Estimates, from a fitted model

# ML-estimated atomic volume Ω [Å^3]; ML-estimated thermal conductivity [W/(m K)]; ML-estimated bulk modulus [GPa]; ML-estimated heat of formation [eV/atom]
VH8Pb2N5O4 [Fdd2] | 11.12 1.20 25.4 -0.51
Bi2Te4Br10O [P-1] | 33.0 0.386 15.0 -0.56
Ca2MgGe2O7 | 13.57 2.35 90 -2.73
LiCo2As4O10I4 | 19.37 2.04 30.3 -1.22
Rb5Ti6Cu0.2Ag0.8Se27 | 27.6 0.68 20.9 -0.91
La7Ge12Pd17 | 18.60 14.4 111 -0.86
EuHF | 14.72 3.00 55 -2.46
HoRe4Ge2 [Pnnm] | 16.49 8.2 218 -0.31
CsSiHO3 | 15.86 1.24 30.3 -2.42
C2CuGaF7 | 13.73 1.35 16.5 -1.86
CoEr2Ge2 | 19.16 2.07 103 -0.79
SrCu2 | 21.4 62 48.9 -0.06
LaTmSe2 | 25.1 17.3 76 -2.13
Ca4PdCo | 28.2 2.47 36.7 -0.26
Rb6Ca2Hg3Pd3Cl22 | 28.2 0.55 18.9 -1.58
ErFe3Pb2O8 [Pn-3m] | 12.95 2.67 113 -1.95
V0.69Ti0.31O2 | 10.85 3.32 160 -2.74
silicon(II) fluoride | 16.94 4.02 10.8 -2.71
CoH5C6N2O4 | 10.76 2.52 17.2 -0.50
Al3Ni7 | 11.53 30.1 173 -0.47
Cs3H8WO3F3 | 15.27 0.78 15.7 -1.45
NbNiCoO5 | 10.62 2.92 170 -2.02
CaHfZnH2O5 | 10.72 1.85 98 -2.51
CuSnCl6 | 25.9 1.21 12.3 -0.95